Approximate values: calculated results with some random noise added.

The approximate r2SCAN with HSE06 band edges φBn for a V3Rh contact on AlGaAs2(110) (remark: this method failed its lab check) is about 1.2 eV.
The φBn obtained with approximate r2SCAN with HSE06 band edges for an AuGa2 contact on AlGaSb2(110) (remark: this method failed a lab check: a barrier's change between two contacts on one III–V crystal; this method failed a lab check: a barrier's change between two nitrides or other such compounds on Si or Ge) is 0.45 eV.
The approximate r2SCAN+rVV10 with HSE06 band edges result for the φBn of a Pa(101) (I4/mmm)/Rb2Te(111) (Fm-3m) Schottky contact (remark: this method failed a lab check: a barrier's change between two metals on one substrate) is about -0.23 eV.
For the φBn for Fm-3m LaSe(100) on R-3m KLaTe2(10-14) (remark: this method failed a lab check: a barrier's change between two metals on one substrate), the approximate r2SCAN+rVV10 with HSE06 band edges value is -0.1 eV.
